Surrogate-model predictions (not first-principles results)

According to ML-r2SCAN+rVV10, RbNaMg2Br6 (#146) has an E_CB2 − E_CB1 of 1.5 eV.

At the ML-r2SCAN+rVV10 level, Pb3Se2Cl2 (#12) shows an E_CB2 − E_CB1 of 0.8 eV.

At the ML-r2SCAN meta-GGA level, Y2GeSb12O23 (#197) shows an E_CB2 − E_CB1 of 0.0 eV.

According to ML-r2SCAN meta-GGA, Fr2CsF3 (#71) has an E_CB2 − E_CB1 of 1.2 eV.

According to ML-r2SCAN+rVV10, TlGaThI6 (#163) has an E_CB2 − E_CB1 of 0.0 eV.

According to ML-r2SCAN+rVV10, K2LiRb3Cl6 (#12) has an E_CB2 − E_CB1 of 1.5 eV.

At the ML-r2SCAN meta-GGA level, CaBeTi2N4 (Cmcm) shows an E_CB2 − E_CB1 of 0.2 eV.

According to ML-r2SCAN meta-GGA, RbLuCr2O8 (I-4m2) has an E_CB2 − E_CB1 of 0.4 eV.

At the ML-r2SCAN+rVV10 level, KTlCdBr6 (#149) shows an E_CB2 − E_CB1 of 3.0 eV.

At the ML-r2SCAN+rVV10 level, La2ZrSe5 (#62) shows an E_CB2 − E_CB1 of 0.2 eV.

According to ML-r2SCAN+rVV10, Cs2LiTl3Cl6 (#9) has an E_CB2 − E_CB1 of 0.4 eV.

According to ML-r2SCAN meta-GGA, CaSeO4 (#64) has an E_CB2 − E_CB1 of 1.1 eV.

At the ML-r2SCAN meta-GGA level, Y2SiO4(TiO3) (#2) shows an E_CB2 − E_CB1 of 0.0 eV.

According to ML-r2SCAN meta-GGA, ZnAu2O4 (#141) has an E_CB2 − E_CB1 of 0.2 eV.

At the ML-r2SCAN meta-GGA level, LiPaN2 (#166) shows an E_CB2 − E_CB1 of 0.8 eV.

At the ML-r2SCAN+rVV10 level, KPbSbBr6 (P312) shows an E_CB2 − E_CB1 of 0.4 eV.